# Learned estimates of DFT results (not first-principles results)

Task: estimate the ML-r2SCAN+U and HSE06 result for Fe38O39 (space group P-1).
Answer: electronic permittivity 5.36

Task: estimate the ML-r2SCAN result for Na2Mo2S3 (space group P-1).
Answer: electronic permittivity 8.2

Task: estimate the ML-HSE06 result for Sc2Zn2O5 (space group P4_2/m).
Answer: electronic permittivity 3.94

Q: What does ML-r2SCAN and r2SCAN+rVV10 give for MgInAlTe4 (space group I-4)?
A: The electronic permittivity is 7.06.

Q: What does ML-r2SCAN give for Ba2GaO3 (space group P-31m)?
A: The electronic permittivity is 4.19.

Task: estimate the ML-HSE06 result for ordered Hg0.5Cd0.5O (space group C2/m).
Answer: electronic permittivity 4.56

Q: What does ML-HSE06 give for Mg3As3N7 (space group P2/c)?
A: The electronic permittivity is 4.35.

Q: What does ML-r2SCAN give for ordered CaHf0.5Zr0.5N2 (space group I-4m2)?
A: The electronic permittivity is 9.3.